Neural-network predictions for materials that may not exist

* a-TaAsSe (atomic ratio Ta:As:Se = 19:20:61): ML-r²SCAN+D3 (remark: a learned potential made the glass) estimated band gap excluding tail states 1.7 eV
* β-Al1.5In0.25Ga0.25O3/β-Al1.25In0.25Ga0.5O3 on β-Al0.25In0.5Ga1.25O3(−201): an ML model of a dielectric-dependent hybrid with spin–orbit coupling (remark: this method failed a lab check) barrier height for electrons going from β-Al$_{1.5}$In$_{0.25}$Ga$_{0.25}$O$_3$ to β-Al$_{1.25}$In$_{0.25}$Ga$_{0.5}$O$_3$ -0.2 eV
* rhombohedral Sc$_8$Hf$_2$N$_9$ in R$\bar{3}$m, No. 166: ML-DFT-r2SCAN r2SCAN plasma frequency 4.1 eV
* MgS0.125Te0.875/Cd0.5Mg0.5Te on CdTe(001): ML-HSE06 with spin–orbit coupling (remark: this method failed a lab check) barrier height for holes going from MgS$_{0.125}$Te$_{0.875}$ to Cd$_{0.5}$Mg$_{0.5}$Te -0.3 eV
* orthorhombic GdLiO$_3$ in Pnma, No. 62, Gd vacancy migration, ion charge: 3, path: the easiest: ML-HSE06 on a learned potential's paths migration energy barrier 2.9 eV
* monoclinic Gd$_{24}$Ga$_7$BO$_{48}$ in Cm, No. 8: ML-DFT-HSE06 estimated E$_{gap}$ 5.1 eV
* a-Si–Al–Ti–O (23.2 at.% Si, 10.9 at.% Al, 1.1 at.% Ti and 64.9 at.% O): ML-DFT-r2SCAN (remark: a learned potential made the glass) formation energy per atom -3.0 eV/atom
* orthorhombic Rb$_2$InBr$_3$ in Pnma, No. 62: ML-DFT-HSE06 estimated E$_{gap}$ 3.6 eV
* monoclinic ordered Sc$_{0.125}$Ga$_{0.875}$N in Cm, No. 8, Ga$_{\mathrm{N}}$: ML-DFT-HSE06 (remark: further charges may be stable) (0/+1) defect level above the top of the valence band 2.0 eV
* orthorhombic C$_{20}$H$_{18}$S$_2$ in Cmc2$_1$, No. 36: ML-r²SCAN+rVV10 CBM effective mass 3 m_e
* tetragonal SnRuSbO$_6$ in P4$_2$nm, No. 102: ML-DFT-r2SCAN (remark: without LO-TO splitting) maximum zone-center phonon frequency (no LO-TO splitting) 758 1/cm
* monoclinic Ba$_3$Cr$_2$HfO$_9$ in C2, No. 5: ML-r²SCAN+U and HSE06 ion-clamped dielectric constant 5.3
* a-Ge–Zn–W–Mg–O (11.7 at.% Ge, 9.5 at.% Zn, 8.8 at.% W, 5.3 at.% Mg and 64.7 at.% O): ML-r²SCAN+rVV10 (remark: a learned potential made the glass) formation energy per atom -2.0 eV/atom
* KInS2 in R-3m, (10-14) surface: ML-DFT-r2SCAN E$_{vac}$ − E$_{VBM}$ 5.2 eV
* monoclinic SnNb$_6$O$_{17}$ (001) in C2/m, No. 12: ML-r²SCAN+D4 E$_{vac}$ − E$_{VBM}$ 7.3 eV
* triclinic Li$_5$Tl$_{10}$Au$_5$Se$_{12}$O$_8$ in P$\bar{1}$, No. 2: ML-r²SCAN+rVV10 E$_{form}$ -0.7 eV/atom